Estimates from a network trained on simulations for known or invented materials.

crystal; space group; functional; remark; result
CsIn3Te8I12; P1; ML-r2SCAN; -; electronic permittivity by r2SCAN 5.78
melt-quenched amorphous Ge–Sb–Te (13 at.% Ge, 39 at.% Sb and 48 at.% Te); -; ML-r²SCAN with HSE06's shift; "a learned potential made the glass; this method failed a lab check"; predicted Tauc gap 0.48 eV